Estimated by a model fitted to DFT

monoclinic hafnium oxide (space group P2$_1$/c, #14), O-Cd pair (O$_{\mathrm{i}}$–Cd$_{\mathrm{Hf}}$) / surrogate hybrid DFT (HSE06) / binding energy of the complex ((Cd$_{\mathrm{Hf}}$-O$_{\mathrm{i}}$)$^{4-}$ from Cd$_{\mathrm{Hf}}^{2-}$ + O$_{\mathrm{i}}^{2-}$, > 0 is attractive) -0.55 eV
silicon carbide (space group P6$_3$mc, #186), diffusion of interstitial As, 4H, q=+2 / estimated hybrid DFT (HSE06) / migration barrier 2.3 eV